Machine-learned estimates follow: all values approximate what the named method would give, and none is a calculation or measurement. Some random noise has been added.

With the ML-HSE06 hybrid DFT functional, the binding energy (positive if they attract) (between neutral defects) for a complex of an O interstitial defect and a substitutional Te atom in silicon-I works out to about 0.8 eV.
Property: association energy for neutral defects (positive means attraction); system: Be on Ge's site next to Ru on Si's site in zinc-blende SiGe (F-43m, an ordered alloy); ML-HSE06 hybrid DFT value: about 1.0 eV.
ML-HSE06 hybrid DFT predicts the interstitial detachment energy (cost of moving the added interstitial far from the cluster, all species neutral) for the F_i defect attached to a monovacancy with two Sn substituted in its first shell in Si to be 2.41 eV.
Entry for the complex formed when an interstitial S atom joins a vacancy with four In on neighbouring lattice sites in silicon-I: ML-HSE06 hybrid DFT interstitial detachment energy (cost of moving the added interstitial far from the cluster, all species neutral) = 3.7 eV.
The table lists the ML-HSE06 hybrid DFT binding energy (positive if they attract) (between neutral defects) for the Na-Pt pair (Na_Ge–Pt_Ge) in α-germanium as about 1.3 eV.
ML-HSE06 hybrid DFT puts the Eb (energy cost of separating the pair) for neutral pair from neutral constituents for a Bi–Ta defect pair (BiGe–TaGe) in zincblende Si0.5Ge0.5 (alloy with ordered site occupancy) at 0.4 eV.
With ML-HSE06 hybrid DFT, the binding energy E_b (isolated defects minus complex) for neutral pair from neutral constituents for a Pt–O defect pair (Pt_Si–Oᵢ) in diamond cubic Si is 0.2 eV.
In this work, the total neutral-cluster binding energy for the vacancy-dopant cluster P3V in diamond cubic silicon (Fd-3m) at the ML-HSE06 hybrid DFT level is about 5.39 eV.
